Properties predicted by machine learning for possibly hypothetical materials

ML-HSEsol gives Cu2B2Se3Pd (space group Pmn21) an estimated energy gap including spin-orbit interaction of 1.0 eV.

ML-r2SCAN predicts that Mg₄Pd₃Sn₈ (space group No. 129) has an estimated energy gap including spin-orbit interaction of 0.0 eV.

ML-r2SCANh predicts that PbMg₁₁Hg₂₄O₃₆ (space group No. 42) has an estimated energy gap including spin-orbit interaction of 1.2 eV.

ML-r2SCAN+rVV10 predicts that KCuSc₂S₄ (space group No. 160) has an estimated energy gap including spin-orbit interaction of 0.9 eV.

ML-r2SCAN gives La₇TmHf₈C₁₂ (space group No. 164) (remark: 4f levels left out) an estimated energy gap including spin-orbit interaction of 0.0 eV.

ML-r2SCAN predicts that CaCoMo₂Te₄ (space group No. 63) has an estimated energy gap including spin-orbit interaction of 0.0 eV.

ML-r2SCAN predicts that LaPdNiMg (space group No. 123) has an estimated energy gap including spin-orbit interaction of 0.0 eV.

ML-r2SCAN predicts that CsHf₆O₂(ZrN₂)₃F₁₅ (space group No. 156) has an estimated energy gap including spin-orbit interaction of 3.0 eV.